{"compound": "Pt3 Te4 Ti1", "space_group": "P-43m", "method": "ML-r²SCAN+rVV10", "imaginary part of the interband dielectric function at 0.75 eV": 26.7}
{"compound": "As3 Rh2 Zr1", "space_group": "Amm2", "method": "ML-r2SCAN meta-GGA", "imaginary part of the interband dielectric function at 0.75 eV": 40.6}
{"compound": "Ag1 Fe1 Hf2 N1", "space_group": "P4/mmm", "method": "ML-r2SCAN meta-GGA", "imaginary part of the interband dielectric function at 0.75 eV": 25.5}
{"compound": "Al1 Ir2 Sn3", "space_group": "P4/mmm", "method": "ML-r2SCAN meta-GGA", "imaginary part of the interband dielectric function at 0.75 eV": 35.8}
{"compound": "Al2 B2 Fe2 Ni2 Y1", "space_group": "C2/m", "method": "ML-r2SCAN meta-GGA", "imaginary part of the interband dielectric function at 0.75 eV": 42.2}
{"compound": "Ni6 V1 W1", "space_group": "Pmm2", "method": "ML-r2SCAN meta-GGA", "imaginary part of the interband dielectric function at 0.75 eV": 43.2}
{"compound": "Ag6 Co9 Ge14 Sc10", "space_group": "P3m1", "method": "ML-r2SCAN meta-GGA", "imaginary part of the interband dielectric function at 0.75 eV": 30.7}
{"compound": "Ba8Mg", "space_group": "I4/mmm", "method": "ML-r2SCAN meta-GGA", "imaginary part of the interband dielectric function at 0.75 eV": 36.7}
{"compound": "Ga1 Ge1 Pt4 Sc2", "space_group": "Amm2", "method": "ML-r2SCAN meta-GGA", "imaginary part of the interband dielectric function at 0.75 eV": 19.1}
{"compound": "La6Zn5Ag15Rh10", "space_group": "Pmm2", "method": "ML-r2SCAN meta-GGA", "imaginary part of the interband dielectric function at 0.75 eV": 48.2}
{"compound": "Y3Pd2Al9", "space_group": "Immm", "method": "ML-r2SCAN meta-GGA", "imaginary part of the interband dielectric function at 0.75 eV": 37.5}
{"compound": "Al1 Cu1 Ir1 Pt1", "space_group": "F-43m", "method": "ML-r2SCAN meta-GGA", "imaginary part of the interband dielectric function at 0.75 eV": 23.9}
{"compound": "Ba2 Mo1 Pt2", "space_group": "C2/c", "method": "ML-r2SCAN meta-GGA", "imaginary part of the interband dielectric function at 0.75 eV": 27.3}
{"compound": "Ga1 Pd4 Si3 Sr2", "space_group": "P-4m2", "method": "ML-r2SCAN meta-GGA", "imaginary part of the interband dielectric function at 0.75 eV": 51}
{"compound": "Fe5 Mg4 Mo1 Pt19", "space_group": "I4/mmm", "method": "ML-r2SCAN meta-GGA", "imaginary part of the interband dielectric function at 0.75 eV": 66}
{"compound": "Te3 Zn1 Zr2", "space_group": "P-3m1", "method": "ML-r2SCAN meta-GGA", "imaginary part of the interband dielectric function at 0.75 eV": 25.8}
{"compound": "Ir2 Ta1", "space_group": "P-3m1", "method": "ML-r2SCAN meta-GGA", "imaginary part of the interband dielectric function at 0.75 eV": 38.6}
{"compound": "As1 Hf1 Te1", "space_group": "Immm", "method": "ML-r2SCAN meta-GGA", "imaginary part of the interband dielectric function at 0.75 eV": 22.6}
{"compound": "Sr2Si6Zn", "space_group": "C2/m", "method": "ML-r2SCAN meta-GGA", "imaginary part of the interband dielectric function at 0.75 eV": 4.54}
{"compound": "Fe2 Pb12 Sc6 Tl6 Zn1", "space_group": "C2/m", "method": "ML-r2SCAN meta-GGA", "imaginary part of the interband dielectric function at 0.75 eV": 66}
{"compound": "In1 Li2 Sr3", "space_group": "P4/mmm", "method": "ML-r2SCAN meta-GGA", "imaginary part of the interband dielectric function at 0.75 eV": 36.2}
{"compound": "La6 Rh1 S2 Se3", "space_group": "C2/m", "method": "ML-r2SCAN meta-GGA", "imaginary part of the interband dielectric function at 0.75 eV": 33.3}
{"compound": "Ca4Mg20ZnIr7", "space_group": "Immm", "method": "ML-r2SCAN meta-GGA", "imaginary part of the interband dielectric function at 0.75 eV": 57}
{"compound": "CdNb3O6", "space_group": "P6322", "method": "ML-r2SCAN meta-GGA", "imaginary part of the interband dielectric function at 0.75 eV": 0.84}
{"compound": "Ca2 Ge1 P3 Rh4", "space_group": "P-4m2", "method": "ML-r2SCAN meta-GGA", "imaginary part of the interband dielectric function at 0.75 eV": 51.1}
{"compound": "Zr2PdGa9", "space_group": "P42/m", "method": "ML-r2SCAN meta-GGA", "imaginary part of the interband dielectric function at 0.75 eV": 64}
{"compound": "Ni4 Si2 Y1", "space_group": "P42/mnm", "method": "ML-r2SCAN meta-GGA", "imaginary part of the interband dielectric function at 0.75 eV": 55}
{"compound": "B4 Nb1 Rh4", "space_group": "P42/nmc", "method": "ML-r2SCAN meta-GGA", "imaginary part of the interband dielectric function at 0.75 eV": 38.9}
{"compound": "Bi3 P1 Th4", "space_group": "Cmmm", "method": "ML-r²SCAN+rVV10", "imaginary part of the interband dielectric function at 0.75 eV": 21.8}
{"compound": "Au3 Nb2 Ti3", "space_group": "P63/mcm", "method": "ML-r2SCAN meta-GGA", "imaginary part of the interband dielectric function at 0.75 eV": 52}
{"compound": "Ag3 Ge4 Ir1 Pd7", "space_group": "Cmmm", "method": "ML-r2SCAN meta-GGA", "imaginary part of the interband dielectric function at 0.75 eV": 45.0}
{"compound": "CaNiIrAu2", "space_group": "I-4m2", "method": "ML-r2SCAN meta-GGA", "imaginary part of the interband dielectric function at 0.75 eV": 43.1}